Surrogate-model predictions

## monoclinic HfO2, single N atom replacing O directly beside the Lu-on-Hf substitution
ML-estimated HSE06 results
remark: shallow levels aren't counted
location of ε(+3/+2) above the valence band edge: 1.52 eV